A fitted model's guesses (not simulated directly)

| compound | space group | system | theory | remark | result |
|---|---|---|---|---|---|
| CaHI (001) (P4/nmm) on a GaAs (110) (F$\bar{4}$3m) substrate | - | - | ML-r²SCAN+rVV10 with HSE06 band edges | - | barrier height for holes going from CaHI to GaAs -1.58 eV |
| trigonal Cu$_2$MgTe$_2$ | P$\bar{3}$m1 | (10$\bar{1}$0) surface | ML-DFT (r2SCAN) | - | ionization energy 4.34 eV |
| amorphous Ta80Mg20 oxynitride with 32% N | - | - | ML-DFT (r2SCAN) | a learned potential made the glass | low-frequency dielectric constant 21.8 |
| monoclinic Ba$_2$CaAl$_2$As$_4$ | C2/m | S-for-As substitution (SAs) | ML-r²SCAN+rVV10 with HSE06 band edges | further charges may be stable | (+/0) CTL above the VBM 0.81 eV |
| SnO$_2$ (101) (P4$_2$/mnm) contacted by Pt$_2$Si (100) (I4/mmm) | - | - | ML-r²SCAN+rVV10 with HSE06 band edges | this method failed a lab check | n-type barrier height 0.13 eV |
| a-Si$_{0.77}$La$_{0.23}$O$_x$N$_y$ (N/(N+O) = 0.62) | - | - | ML-DFT (r2SCAN) | a learned potential made the glass | low-frequency dielectric constant 12.2 |
| monoclinic CuSb$_3$S$_8$ | P2$_1$/c | Sb self-interstitial (Sb$_{\mathrm{i}}$) | ML-hybrid DFT (HSE06) | further charges may be stable | (+/0) CTL above the VBM 0.92 eV |
| trigonal Na$_2$Ba$_4$O$_5$ | P$\bar{3}$m1 | - | ML-r²SCAN+rVV10 | - | hole effective mass 2.40 m_0 |